Machine-learning estimates, not calculations

α-Al2O3, Ca on Al's site next to F on O's site by ML-estimated HSE06 (remark: shallow levels aren't counted) => +2/+1 level relative to the VBM 0.27 eV
2H-MoS2 (P63/mmc), Ni interstitial as a nearest neighbour of a single I atom replacing S by ML-HSE06 (remark: shallow levels aren't counted) => transition level above valence band (+2/+1) 0.28 eV
ceria (CeO2) (Fm-3m), Li_Ce-Y_Ce complex by ML-estimated HSE06 (remark: shallow levels aren't counted) => position of the -2/-4 level above the VBM 1.73 eV
wurtzite AlN (P63mc), In on Al's site next to Li on Al's site by surrogate HSE06 (remark: shallow levels aren't counted) => +1/0 level, VBM-referenced 0.45 eV
monoclinic HfO2, nearest-neighbor pair of W at a Hf site and C at an O site by estimated HSE06 (remark: shallow levels aren't counted) => E(+4/0) − E_VBM 2.34 eV
α-Ge, Sn at a Ge site paired with a C atom at an interstitial site by ML-estimated HSE06 (remark: shallow levels aren't counted) => +1/0 charge-state transition energy above the VBM 0.17 eV
4H-SiC, Re-on-C substitution paired with the Re_C substitutional defect at nearest-neighbour distance by surrogate HSE06 (remark: shallow levels aren't counted) => location of ε(+1/0) above the valence band edge 2.19 eV
Hf0.5Zr0.5O2 in hafnia's polar orthorhombic form, with Hf and Zr in alternate (001) planes, Hf_i defect as a nearest neighbour of a single H interstitial by surrogate HSE06 (remark: shallow levels aren't counted) => E(+2/+1) − E_VBM 4.02 eV
β-Ga2O3 (C2/m), one Nb atom in place of a host Ga atom adjacent to one C atom in place of a host Ga atom by ML-HSE06 (remark: shallow levels aren't counted) => transition level above valence band (+2/+1) 3.19 eV
SiGe, ordered as zinc blende (the real alloy is random), interstitial Cr atom in the first coordination shell of P at a site normally held by Ge by ML-predicted HSE06 (remark: shallow levels aren't counted) => (+2/+1) level measured from the valence band maximum 0.33 eV
bixbyite In2O3 (Ia-3), Be_In-Te_O pair by ML-HSE06 (remark: shallow levels aren't counted) => +5/+3 level, VBM-referenced 1.11 eV
cubic CaF2, nearest-neighbour configuration of S occupying one F site and a single Al atom replacing Ca by surrogate HSE06 (remark: shallow levels aren't counted) => ε(+2/+1) − E_V 3.29 eV
β-Si3N4, complex of Mg on the Si sublattice and In on the Si sublattice at nearest-neighbour separation by ML-estimated HSE06 (remark: shallow levels aren't counted) => thermodynamic -1/-2 level above the valence band 1.37 eV
argutite (GeO2), Na on the Ge site beside Li at a Ge site by estimated HSE06 (remark: shallow levels aren't counted) => ε(-4/-5) − E_V 2.85 eV
orthorhombic Si2N2O, Cu_Si-Sn_Si complex by ML-estimated HSE06 (remark: shallow levels aren't counted) => E(-2/-3) − E_VBM 3.86 eV
rhombohedral LaAlO3, Ti at a site normally held by Al with Na on the Al sublattice as its nearest neighbour by surrogate HSE06 (remark: shallow levels aren't counted) => ε(+1/-1) referenced to the valence band edge 0.81 eV
InGaZnO4 (P2/m), complex of a Be_Zn substitution and Ca replacing an In atom, an ordered alloy by ML-predicted HSE06 (remark: shallow levels aren't counted) => transition level above valence band (+1/0) 0.31 eV
cubic BN, Y_B substitutional defect with one Y atom in place of a host B atom as its nearest neighbour by surrogate HSE06 (remark: shallow levels aren't counted) => ε(+2/+1) − E_V 0.3 eV
ZnTe (F-43m), nearest-neighbour pair of the Zr-on-Zn substitution and the Sr-on-Zn substitution by surrogate HSE06 (remark: shallow levels aren't counted) => transition level above valence band (+2/0) 1.3 eV
silicon, Bi occupying one Si site adjacent to substitutional Ag on the Si site by ML-HSE06 (remark: shallow levels aren't counted) => +1/0 thermodynamic level (from VBM) 0.33 eV
quartz (SiO2) (P3221), B on Si's site next to Fe on Si's site by surrogate HSE06 (remark: shallow levels aren't counted) => 0/-1 level, VBM-referenced 2.29 eV
rutile SnO2, complex of the Mg_Sn substitutional defect and one I atom in place of a host O atom at nearest-neighbour separation by ML-estimated HSE06 (remark: shallow levels aren't counted) => ε(+3/+1) above the valence band maximum 0.67 eV
wurtzite GaN (P63mc), nearest-neighbour configuration of Ga at an interstitial site and a single F atom replacing N by ML-predicted HSE06 (remark: shallow levels aren't counted) => position of the 0/-1 level above the VBM 3.1 eV
2H-WSe2 (P63/mmc), Ca atom occupying a W site next to a Mg_W substitution by surrogate HSE06 (remark: shallow levels aren't counted) => E(-2/-3) − E_VBM 1.22 eV
monoclinic ZrO2, nearest-neighbour configuration of substitutional Zn on the Zr site and Nb at a site normally held by Zr by ML-HSE06 (remark: shallow levels aren't counted) => transition level above valence band (-1/-2) 4.25 eV
hafnon, HfSiO4, Ge_Si-Fe_i pair by ML-predicted HSE06 (remark: shallow levels aren't counted) => position of the -2/-4 level above the VBM 7.19 eV
bixbyite Sc2O3, nearest-neighbor pair of a H_i interstitial and Nb replacing a Sc atom by estimated HSE06 (remark: shallow levels aren't counted) => energy of the -1/-2 transition above the valence band top 5.63 eV
wurtzite ZnO, C_Zn-Cu_i pair by surrogate HSE06 (remark: shallow levels aren't counted) => thermodynamic charge transition level (+4/+3) from the valence band 0.31 eV
cuprite (Cu2O), nearest-neighbour configuration of Te on the O sublattice and the Ga-on-Cu substitution by estimated HSE06 (remark: shallow levels aren't counted) => ε(+1/0) referenced to the valence band edge 1.23 eV